Estimates, from a fitted model

Columns: ML-estimated volume per atom [Å³/atom]; ML-estimated formation energy [eV per atom]
ThBiS 27, -1.5
CsNpCoS3 26, -1.5
Th3Co2Si4 19.2, -0.8
Ba2Th3Se5O18 15.9, -2.4
UBrTe 30, -1.4
UCdSe3 26, -1.2
MgSc9UAl3O5 16.4, -1.8
Ge2NpPd2 18.3, -0.66
ThFe2Cl2O4 16.6, -2.3
Th2Rh6C5 13.4, -0.42
Na3UH8O9 10.3, -1.7
SrTh2S5 24, -2.3
Rb2U2W2O13 17.2, -2.7
protactinium pentafluoride 15.4, -3.9
Fm-3m AcH1.25F0.75 17.4, -1.9
TiU2S6 20, -1.7
P21/c Th5Ge4 26, -0.8
NaNp2Se6 25, -1.3
Th6Zn23 19.0, -0.32
P21/c NaUCrH3O8 12.6, -2.0
AmAs4Sb11Sn 28, -0.19
P21/c ThTePtO7 13.3, -1.9
ThMo2 21, -0.02
Cs2U3Cl4O20 17.6, -1.6
U3Cu3Sb6Pd4 21, -0.54
Li2U3Br4O20 15.4, -1.5
USe4I6 37, -0.48
Pa3I7 37, -1.1
ThMoTeO7 14.4, -2.4
R-3m ThZnPSb 25, -0.9
RbU2P4S16 26, -0.8
BaUGa5O11F 13.0, -2.7